These calculated values have been blurred a little, so none is exact.

Result for Sn on Si's site next to a vacancy of Si in diamond cubic Si (Fd-3m), approximate r²SCAN level, lowest energy found relative to the nearest pair (charge 0, 5.45 Å apart): 1.51 eV.
The approximate r²SCAN value of the activation energy of diffusion for diffusion of the Co<sub>Pt</sub>-v<sub>Pt</sub> complex in platinum (remark: In r2SCAN the guest polarises the host, so that the supercell has 24 Bohr magnetons at the lowest form, and 20 at the saddle; The program warned of saddle_point at the lowest form or on the highest hop, so an electronic state may not be the lowest) is 2.1 eV.
Within the approximate HSE approximation, the binding energy (positive if they attract) (between neutral defects) for a complex of a fluorine dopant on a carbon site and a germanium dopant on a silicon site in 4H-silicon carbide (P6<sub>3</sub>mc) takes the value 1.05 eV.
Turning to Be migration by the vacancy mechanism in La2O3 (P-3m1, hexagonal, on La's site, paired with a vacancy of La, charge -4) (remark: The guest and the vacancy have formal charges of one sign, so they may repel, and be kept together only by the definition), the approximate HSE migration barrier (within the (0 0 1) plane) amounts to about 0.35 eV.
With the approximate r²SCAN functional, the transition level above valence band (+6/+4) for a complex of a carbon dopant on an oxygen site and a silicon dopant on a hafnium site in monoclinic hafnium oxide (remark: C_O–Si_Hf(+6) has rearranged away from the named sites; C_O–Si_Hf(+6) may not be converged) works out to about 0.99 eV.
